Within ML-r2SCAN+rVV10, Mg(OH)F (P-3m1) is found to have a shear modulus of 32.6 GPa.
Ca<sub>2</sub>IrZn (No. 38) was studied in ML-r²SCAN, where its shear modulus equals 24.9 GPa.
Within ML-r²SCAN, Y<sub>12</sub>Zn<sub>6</sub>Sn (No. 204) is found to have a shear modulus of 31.1 GPa.
HgTeSb (No. 156) was studied in ML-r2SCAN+rVV10, where its shear modulus equals 13.4 GPa.
Nb<sub>2</sub>FeGe (No. 131) was studied in ML-r²SCAN, where its shear modulus equals 88 GPa.
Ni<sub>7</sub>Fe<sub>22</sub>O<sub>40</sub> (No. 5) was studied in ML-r2SCAN+U, where its shear modulus equals 75 GPa.
Within ML-r²SCAN, K<sub>6</sub>Ca<sub>2</sub>Ti<sub>2</sub>Si<sub>19</sub> (No. 1) is found to have a shear modulus of 27.7 GPa.
FeNi<sub>7</sub>P<sub>4</sub>Pd<sub>5</sub> (No. 204) was studied in ML-r²SCAN, where its shear modulus equals 57 GPa.